Predictions of a model fitted to DFT for real and hypothetical materials (not first-principles results)

1. In0.75Ga0.25As0.8125Sb0.1875/InAs0.875P0.125 on InP(001): ML-HSE06 with spin–orbit coupling estimated first layer's gap 0.221 eV
2. AlSb0.3125As0.6875/AlP heterostructure (substrate: GaAs(001)): ML-HSE06 with spin–orbit coupling estimated first layer's gap 1.32 eV
3. Ga0.875In0.125N/In0.25Al0.375Ga0.375N heterostructure (substrate: GaN(10−10)): ML-HSE06 with spin–orbit coupling estimated first layer's gap 2.78 eV
4. Si0.75Ge0.125Sn0.125/Ge heterostructure (substrate: Si0.5Ge0.5(001)): ML-HSE06 with spin–orbit coupling estimated first layer's gap 0.77 eV
5. GaAs/GaP0.1875As0.8125 heterostructure (substrate: AlAs(110)): ML-HSE06 with spin–orbit coupling estimated first layer's gap 1.26 eV
6. Ga0.875Al0.125As/Ge heterostructure (substrate: GaAs(001)): ML-HSE06 with spin–orbit coupling estimated first layer's gap 1.42 eV
7. Ge0.71875Si0.28125/Ge0.625Si0.375 heterostructure (substrate: Si0.78125Ge0.21875(001)): ML-HSE06 with spin–orbit coupling estimated first layer's gap 0.74 eV
8. AlAs/Hg0.125Zn0.875S0.6875Se0.3125 heterostructure (substrate: GaAs(001)): ML-HSE06 with spin–orbit coupling estimated first layer's gap 1.99 eV
9. In0.625Al0.1875Ga0.1875As/GaAs heterostructure (substrate: InP(001)): ML-HSE06 with spin–orbit coupling estimated first layer's gap 0.85 eV
10. MgTe0.5625S0.4375/GaSb0.9375As0.0625 heterostructure (substrate: GaSb(001)): ML-HSE06 with spin–orbit coupling estimated first layer's gap 2.83 eV
11. GaP0.3125As0.6875/Si0.5625Ge0.3125Sn0.125 heterostructure (substrate: Ge(001)): ML-HSE06 with spin–orbit coupling estimated first layer's gap 1.38 eV
12. Ge0.1875Si0.8125/Ge0.6875Si0.3125 heterostructure (substrate: Si0.75Ge0.25(001)): ML-HSE06 with spin–orbit coupling estimated first layer's gap 1.01 eV